## LaAcCuO₄ (space group I4mm, no. 107)
ML-HSE06 results
estimated band gap: 2.70 eV

## ScAl₂InCu₂O₈ (space group R3̄, no. 148), evaluated at temperature T = 300 K
ML-r²SCAN results
isotope-pure lattice thermal conductivity (LTC): 8.2 W m-1 K-1